Machine-learning estimates, not calculations

{"formula": "Re (0001)/Co-terminated FeSi-structured CoSi (111)", "xc": "ML-predicted r²SCAN+rVV10", "remark": "this method has passed no lab check, and failed one on pairs that react", "W_sep [J m-2]": 4.2}
{"formula": "orthorhombic YSi (001) on top of hexagonal Hf5Al3N (10-10)", "xc": "ML-predicted r²SCAN+rVV10", "W_sep [J m-2]": 2.2}
{"formula": "4H SiC (11-20) on top of tetragonal CaWO4 (001)", "xc": "ML-predicted r²SCAN+rVV10", "W_sep [J m-2]": 2.2}
{"formula": "hexagonal TiSe (10-10) on top of cubic Fe (110)", "xc": "ML-predicted r²SCAN+rVV10", "W_sep [J m-2]": 2.9}
{"formula": "Cu(111) on VC(110) (rock salt structure)", "xc": "ML-predicted r²SCAN+rVV10", "remark": "this method has passed no lab check, and failed one on pairs that react", "W_sep [J m-2]": 3.7}
{"formula": "I4/m Ta4N5(001) on Fm-3m TaC(100)", "xc": "ML-predicted r²SCAN+rVV10", "W_sep [J m-2]": 2.3}
{"formula": "R-3m PdCoO2(0001) on Fm-3m La(100)", "xc": "ML-predicted r²SCAN+rVV10", "W_sep [J m-2]": 5.4}
{"formula": "Fm-3m Al(110) on Pm-3m MgAu(111)", "xc": "ML-predicted r²SCAN+rVV10", "W_sep [J m-2]": 2.2}
{"formula": "Pt (001)/TiAl-terminated antiperovskite-structured Ti3AlN (001)", "xc": "ML-predicted r²SCAN+rVV10", "remark": "this method has passed no lab check, and failed one on pairs that react", "W_sep [J m-2]": 5.3}
{"formula": "R-3m NaTmS2(10-14) on I-42d ZnSiAs2(110)", "xc": "ML-predicted r²SCAN+rVV10", "W_sep [J m-2]": 0.7}
{"formula": "cubic Co2FeGa (100) on top of cubic InP (100)", "xc": "ML-predicted r²SCAN+rVV10", "remark": "this method failed a lab check: work of separation", "W_sep [J m-2]": 3.1}
{"formula": "Pm-3m NdHg(110) on P4/mmm FePt(001)", "xc": "ML-predicted r²SCAN+rVV10", "W_sep [J m-2]": 3.3}
{"formula": "cubic HfN (100) on top of trigonal Ta2C (0001)", "xc": "ML-predicted r²SCAN+rVV10", "W_sep [J m-2]": 3}
{"formula": "Pnnm Ti2Se(010) on P63mc CdBr2(0001) [4H polytype]", "xc": "ML-predicted r²SCAN+rVV10", "remark": "this method failed a lab check: work of separation", "W_sep [J m-2]": 0.9}
{"formula": "orthorhombic AuSn4 (001) on top of hexagonal Al5C3N (0001)", "xc": "ML-predicted r²SCAN+rVV10", "remark": "this method failed a lab check: work of separation", "W_sep [J m-2]": 0.7}
{"formula": "P4/mmm CuAu(001) on Im-3m Ra(110)", "xc": "ML-predicted r²SCAN+rVV10", "W_sep [J m-2]": 2}
{"formula": "trigonal SrMg2N2 (10-11) on top of orthorhombic SnS (100)", "xc": "ML-predicted r²SCAN+rVV10", "W_sep [J m-2]": 0.5}
{"formula": "Im-3m Nb(111) on P-3m1 MgBe2N2(0001)", "xc": "ML-predicted r²SCAN+rVV10", "remark": "this method failed a lab check: work of separation", "W_sep [J m-2]": 1.9}
{"formula": "Tl (0001)/ruthenium diboride-structured OsB2 (210)", "xc": "ML-predicted r²SCAN+rVV10", "remark": "this method has passed no lab check, and failed one on pairs that react", "W_sep [J m-2]": 1.6}
{"formula": "trigonal IrGe4 (10-11) on top of tetragonal AuI (001)", "xc": "ML-predicted r²SCAN+rVV10", "remark": "this method failed a lab check: work of separation", "W_sep [J m-2]": 0.3}
{"formula": "rhombohedral InF3 (10-14) on top of cubic LiCl (100)", "xc": "ML-predicted r²SCAN+rVV10", "W_sep [J m-2]": 0.7}
{"formula": "cubic LuPd (110) on top of tetragonal V3S (101)", "xc": "ML-predicted r²SCAN+rVV10", "W_sep [J m-2]": 2.7}
{"formula": "P63/mmc TiSe(10-10) on P42/mnm MoO2(100)", "xc": "ML-predicted r²SCAN+rVV10", "W_sep [J m-2]": 0.9}
{"formula": "tetragonal TaNi2 (110) on top of rhombohedral NaHoS2 (0001)", "xc": "ML-predicted r²SCAN+rVV10", "remark": "this method failed a lab check: work of separation", "W_sep [J m-2]": 1}